Estimates, from a fitted model

Keep in mind that the ML-estimated dielectric constant of AuK is 9.1.
Ni1.8Rh1.2B has an ML-estimated Debye temperature of 426 K at room temperature.
The ML-estimated microhardness associated with NiRhCoGa is 2.30 GPa.
If I recall correctly, Ni3Tl2Br6O19 has an ML-estimated bulk modulus of 35.5 GPa.
Working with Cr4DyLiS8? Remember its ML-estimated bandgap is 1.15 eV.
Properties of Mn3Er2Sb4S12
ML-estimated forbidden gap: 0.9 eV
props['NiS1.6Se0.4']['ML-estimated thermal conductivity'] = '0.79 W/(m K)'
<!-- I2O7 ML-estimated melting point: 469 kelvins -->
Figure 3. Structure of SrHf0.2Ti0.8O3, whose ML-estimated fundamental gap is 3.30 eV.
Zn0.72Ge0.28Se's ML-estimated room-temperature thermal conductivity is 1.3 W/(m K).
LaSr6N5 [P6_3/mcm, hexagonal] -> ML-estimated band gap energy: 1.4 electron volts
Cu2ZnSn0.4Ge0.6S4 — ML-estimated band-gap energy: 1.65 eV
Meanwhile, the ML-estimated bulk modulus of CrSr2S5 is 39 GPa.
props['Ag22Nb3NO21']['ML-estimated mean atomic volume'] = '14.6 Å³/atom'
NiB2's room-temperature ML-estimated point of fusion is 1800 kelvin.
Te0.85S0.15 | ML-estimated fundamental gap | 0.61 eV